Properties predicted by machine learning (not simulated directly):

With ML-r2SCAN with HSE06 band edges, we obtain for a F dopant on a S site (F_S) in CdCu₂SiSe₂S₂ in #5 (in the growth that favours it most) (remark: further charges may be stable) a formation energy ΔEf with the Fermi level at the center of the bandgap of 1.43 eV.
With ML-r2SCAN with HSE06 band edges, we obtain for a Tb dopant on a Cd site (Tb_Cd) in CdSiAs₂ in #122 (in the growth that favours it most) (remark: further charges may be stable) a formation energy ΔEf with the Fermi level at the center of the bandgap of 1.81 eV.